All results below come from a machine-learned surrogate that estimates what the named method would give; none is a calculation or measurement. Some random noise has been added.

For reference, the ML-predicted r2SCAN film-substrate work of separation (including relaxation, with the impurity remaining on the surface where it is more stable) for Fe(110) on Hf-ended orthorhombic perovskite-type SrHfO3(010) with Cl at a dose of 9.8e14 cm^-2 trapped beneath the film (remark: not checked against measurements) is about 0.2 J/m2.
For the Co(0001)/corundum-type In2O3(11-20) junction incorporating 4.4e14 O atoms per square centimetre (remark: not checked against measurements), the relaxed work of separation (cost per unit area of detaching the film, with the impurity on the more favourable face) expected from ML-predicted r2SCAN is 1.2 J/m².
We consider Cd(0001) on B-ended CuAl2-type Ta2B(001) with 7.0 atoms/nm² of F trapped beneath the film (remark: not checked against measurements), for which the ML-predicted r2SCAN separation energy per unit area (after relaxation, impurity kept on the side that minimizes the energy) is 0.46 J/m².
Applied to Al(001) deposited over B at 0.50 monolayer coverage on MgB2(10-11) (aluminium diboride structure) (remark: this method has passed no lab check, and failed one on pairs that react), ML-predicted r2SCAN+rVV10 gives the work of separation (relaxed separated slabs minus the joined interface, per unit area, with the impurity on its preferred side) as 2.33 J/m2.
Property: interfacial work of separation; system: olivine-type BeAl2O4(100) covered first with 7.3e14 atoms/cm² of Zr and then with Rh(111) (remark: this method failed a lab check: a work of adhesion's change between two substrates); ML-predicted r2SCAN+rVV10 value: 3.6 J/m2.
We report the ML-predicted r2SCAN relaxed separation energy per unit area for a film of TiN(001) on NiGe(111) (MnP structure) with B at 0.28 monolayer coverage at the interface (remark: not checked against measurements) as 1.3 J/m2.
The value we adopt for the ML-predicted r2SCAN relaxed separation work of the Pb(111)/β-YF3-type YF3(111) junction incorporating Cl at an areal density of 4.2 nm^-2 (remark: not checked against measurements) is about 0.22 J/m².
Note that the ML-predicted r2SCAN work of separation (relaxed, with the impurity staying on whichever surface gives the lower energy) for Hf-ended HfB2(0001) (aluminium diboride structure) covered first with 5.2 atoms of Al per square nanometre and then with CuAu(101) (remark: not checked against measurements) is 3.2 J/m2.
We consider the Co(0001)/PtCoO2(01-12) (delafossite structure) interface with S at a dose of 4.3e14 cm^-2 (remark: this method has passed no lab check, and failed one on pairs that react), for which the ML-predicted r2SCAN+rVV10 relaxed work of separation (impurity left on the energetically preferred surface) is 1.1 J/m2.
In the ML-predicted r2SCAN description of the Cu(111)/ZrC(001) (rock salt structure) boundary decorated with a sheet density of 6.0e14 H atoms per cm² (remark: not checked against measurements), the relaxed adhesion energy (work per area to split the interface, minimized over which surface keeps the impurity) is 1.55 J/m².
